Estimates, from a fitted model

Columns: ML-estimated bandgap [eV]; ML-estimated thermal conductivity [W/(m K)]; ML-estimated volume per atom [Å³/atom]; ML-estimated bulk modulus B [GPa]; ML-estimated formation enthalpy per atom [eV/atom]
KB(SeO4)2 is 4.90 2.72 14.13 24.4 -1.3
CsZn4Sb3 is 0.42 1.37 27.5 28.6 -0.25
Ca0.96Cr0.04O2H2 is 5.55 11.4 10.73 33.4 -2.0
Nb2O11P2Sr is 3.46 2.06 13.42 65 -2.9
RbSmSe0.5O1.5 is 3.62 2.12 21.4 65 -2.8
Y0.2Eu1.8O3 (C2/m) is 3.98 3.36 15.40 137 -3.5
Lu1.2Ho0.8O3 is 5.57 5.3 14.16 155 -3.9
ZnW0.73Mo0.27O4 is 3.33 2.29 11.58 134 -2.1
GdLu3O6 is 5.53 5.1 14.33 152 -3.9
In2FeSe0.16S3.84 is 1.39 2.09 22.2 55 -0.69
SmV2CuSe6 is 0.51 0.84 21.1 61 -1.0
Hg4CoGa2H8 is 2.30 5.5 13.40 30.6 0.06
SrCl1.6F0.4 (Fm-3m) is 7.70 1.77 24.6 41.6 -3.2
Na2Zn3Te4 is 2.22 0.92 28.2 28.2 -0.70
CsSc7Pt3S17 is 1.29 2.78 21.0 62 -1.6
CsNbTe2O7 is 3.70 1.05 17.31 38.2 -1.9
Tl3TaS3.73Se0.27 is 2.10 0.364 28.1 21.3 -0.70
Se0.97Te0.03 (P3121) is 1.72 1.18 27.3 15.1 0.02
BaDyAgTe3 (Pnma) is 1.41 0.76 31.8 38.2 -1.4
SnAs2Te4 (P21/c) is 0.51 0.80 29.0 34.9 -0.15
Sb2S0.77Se2.23 is 1.24 0.86 26.3 28.8 -0.26
MnSn(FeO3)2 is 1.52 5.5 10.91 178 -1.8
Cr2Ni2Hg7Te8Se4 is 0.32 0.482 26.3 43.4 -0.26
Pb0.7Sn0.2Se0.8Te0.3 is 0.20 0.69 29.6 41.4 -0.43